Q: What does ML-r2SCAN with HSE06 band edges give for diamond (110) with a PdBi₂ overlayer (remark: this method failed a lab check)?
A: The electron barrier is 4.02 eV.

Q: What does ML-hybrid DFT (HSE06) give for Co on Ge's site in Cu2CdGeSe3S [Cm] (remark: further charges may be stable)?
A: The transition level above valence band (0/-1) is 0.13 eV.

Task: estimate the ML-DFT (r2SCAN) result for Li₈GeO₆ [No. 185].
Answer: estimated band gap 4.60 eV

Task: estimate the ML-DFT (r2SCAN) result for B₇C₁₇N₂₀Sc₅₆ glass (2.613 g/cc) (remark: a learned potential made the glass).
Answer: static dielectric constant 16.9